Estimates for ideal, clean interfaces

According to ML-r2SCAN+rVV10, the silver(111) (Fm-3m)/platinum silicide (100) (Pnma) interface has a work of separation W<sub>sep</sub> of 2.24 J/m². According to ML-r2SCAN+rVV10, the NbPd<sub>3</sub>(112) (I4/mmm)/LaMg<sub>3</sub>(110) (Fm-3m) interface has a work of separation W<sub>sep</sub> of 2.95 J/m². According to ML-r2SCAN+rVV10, the osmium(10-10) (P6<sub>3</sub>/mmc)/nickel monoaluminide (110) (Pm-3m) interface has a work of separation W<sub>sep</sub> of 4.38 J/m². At the ML-r2SCAN+rVV10 level, the titanium aluminum carbide 312 (0001) (P6<sub>3</sub>/mmc)/boron nitride (111)B (F-43m) interface (remark: this method failed a lab check: work of separation) shows a work of separation W<sub>sep</sub> of 3.97 J/m². According to ML-r2SCAN+rVV10, P42/mnm IrO2(100) on Fm-3m InTe(100) has a work of separation W<sub>sep</sub> of 1.65 J/m². At the ML-r2SCAN+rVV10 level, the niobium nitride (10-11) (P-6m2)/diniobium carbide (201) (Pnma) interface shows a work of separation W<sub>sep</sub> of 4.75 J/m². At the ML-r2SCAN+rVV10 level, the titanium diselenide (0001) (P-3m1)/thorium mononitride (111) (Fm-3m) interface shows a work of separation W<sub>sep</sub> of 3.01 J/m². According to ML-r2SCAN+rVV10, the radium(110) (Im-3m)/NiSi<sub>3</sub>P<sub>4</sub>(102) (I-42m) interface (remark: this method failed a lab check: work of separation) has a work of separation W<sub>sep</sub> of 1.48 J/m². According to ML-r2SCAN+rVV10, the zirconium pentatelluride (010) (Cmcm)/zirconium monogermanide (001) (Pnma) interface has a work of separation W<sub>sep</sub> of 1.04 J/m². According to ML-r2SCAN+rVV10, the VIr<sub>3</sub>(110) (Pm-3m)/pentamolybdenum trisilicide (101) (I4/mcm) interface has a work of separation W<sub>sep</sub> of 4.95 J/m². At the ML-r2SCAN+rVV10 level, the arsenic trisulfide (010) (P2<sub>1</sub>/c)/copper indium diselenide (110) (I-42d) interface shows a work of separation W<sub>sep</sub> of 0.33 J/m². According to ML-r2SCAN+rVV10, the lanthanum oxybromide (001) (P4/nmm)/molybdenum diselenide (0001) (P6<sub>3</sub>/mmc) interface has a work of separation W<sub>sep</sub> of 0.22 J/m². According to ML-r2SCAN+rVV10, the NdZn(100) (Pm-3m)/neodymium monotelluride (100) (Fm-3m) interface has a work of separation W<sub>sep</sub> of 1.42 J/m². According to ML-r2SCAN+rVV10, the Sr<sub>2</sub>ZnN<sub>2</sub>(001) (I4/mmm)/praseodymium oxysulfide (01-11) (P-3m1) interface has a work of separation W<sub>sep</sub> of 1.11 J/m². At the ML-r2SCAN+rVV10 level, C2/c ZrMo2O8(20-1) on I-42m Cu2HgGeS4(001) shows a work of separation W<sub>sep</sub> of 0.43 J/m². According to ML-r2SCAN+rVV10, the La<sub>3</sub>TaO<sub>7</sub>(100) (Cmcm)/sodium magnesium fluoride (101) (Pnma) interface has a work of separation W<sub>sep</sub> of 0.83 J/m². At the ML-r2SCAN+rVV10 level, the TiIr<sub>3</sub>(110) (Pm-3m)/CaAg(001) (Cmcm) interface shows a work of separation W<sub>sep</sub> of 3.31 J/m². At the ML-r2SCAN+rVV10 level, the SrAg<sub>5</sub>(10-10) (P6/mmm)/Nb<sub>6</sub>C<sub>5</sub>(11-1) (C2/m) interface shows a work of separation W<sub>sep</sub> of 2.31 J/m². At the ML-r2SCAN+rVV10 level, the HoHg(111) (Pm-3m)/CuPN<sub>2</sub>(100) (I-42d) interface (remark: this method failed a lab check: work of separation) shows a work of separation W<sub>sep</sub> of 3.77 J/m². According to ML-r2SCAN+rVV10, the iridium(110) (Fm-3m)/titanium trialuminide (112) (I4/mmm) interface has a work of separation W<sub>sep</sub> of 5.13 J/m². According to ML-r2SCAN+rVV10, Fm-3m YSb(100) on Ia-3d Y3Al5O12(100) (remark: this method failed a lab check: work of separation) has a work of separation W<sub>sep</sub> of 1.06 J/m². At the ML-r2SCAN+rVV10 level, P6/mmm YCu5(0001) on R-3c Zr3O(0001) shows a work of separation W<sub>sep</sub> of 3.62 J/m². At the ML-r2SCAN+rVV10 level, the ditantalum nitride (10-10) (P-31m)/niobium diantimonide (001) (C2/m) interface shows a work of separation W<sub>sep</sub> of 3.48 J/m². At the ML-r2SCAN+rVV10 level, the tin(100) (I4<sub>1</sub>/amd)/Ti<sub>5</sub>Si<sub>4</sub>(101) (P4<sub>1</sub>2<sub>1</sub>2) interface shows a work of separation W<sub>sep</sub> of 2.17 J/m².